compound; symmetry; theory; saturation magnetization [T]
Cu1 O6 Sr5; R-3m; ML-r²SCAN+U; 0.029
O6 V2 W1; P-421m; ML-r2SCAN; 0.004
SrCu2Zn3; P6/mmm; ML-r2SCAN; 0.033
Co1 Cr1 Ge5 Zr1; P-1; ML-PBEsol; 0.008